Predictions of a model fitted to DFT for possibly hypothetical materials:

- GaMg$_{3}$N$_{3}$ (C2/m): ML-r2SCAN + SOC CB spin-splitting coefficient α 0.0000 eV Å
- HfRbCsI$_{2}$Br$_{4}$ (P2$_{1}$/c): ML-r2SCAN + SOC spin splitting ΔE$_{VB}$ 0.00 meV